Estimated by a model fitted to DFT

LaPO₄(010) (monazite structure)/Al(001) interface by estimated r2SCAN+rVV10 (remark: this method failed a lab check: a work of adhesion's change between two substrates) => ideal work of separation 0.48 J/m2
Zr(101̄0) deposited on LaZn(110) by estimated r2SCAN+rVV10 => ideal work of separation 2.62 J/m2
PrCd(100) deposited on RbHoS₂(112̄0) by estimated r2SCAN+rVV10 (remark: this method failed a lab check: work of separation) => ideal work of separation 1.21 J/m2
Sc(0001) on ZrSi2(001) (C49 structure) by estimated r2SCAN+rVV10 (remark: this method has passed no lab check, and failed one on pairs that react) => ideal work of separation 3.1 J/m2
InP(111)A deposited on ZnSe(111)A by estimated r2SCAN+rVV10 => ideal work of separation 0.84 J/m2
Ta₅B₆(010) deposited on Fe₂B(001) by estimated r2SCAN+rVV10 => ideal work of separation 7.11 J/m2
GdSb(100) deposited on Cs(110) by estimated r2SCAN+rVV10 => ideal work of separation 0.89 J/m2
MoP(101̄1) deposited on Cu₃Al(100) by estimated r2SCAN+rVV10 => ideal work of separation 3.25 J/m2
Nb₂GaC(0001) deposited on HfSiO₄(101) by estimated r2SCAN+rVV10 (remark: this method failed a lab check: work of separation) => ideal work of separation 1.87 J/m2
In(001) deposited on Pd₄S(100) by estimated r2SCAN+rVV10 => ideal work of separation 2.96 J/m2
Ir₄Si₅(100) deposited on LaAsTe(100) by estimated r2SCAN+rVV10 (remark: this method failed a lab check: work of separation) => ideal work of separation 1.17 J/m2
Cmcm ScGe2(001) on P-3m1 Sb2Te(0001) by estimated r2SCAN+rVV10 => ideal work of separation 0.77 J/m2